These calculated values have been blurred a little, so none is exact

diamond cubic Si (Fd-3m), Ge on Si's site next to S on Si's site / approximate HSE / binding energy E$_{b}$ for (Ge$_{Si}$–S$_{Si}$) (q = 0) formed from Ge$_{Si}$ (q = 0) + S$_{Si}$ (q = 0) (positive = bound) 0.32 eV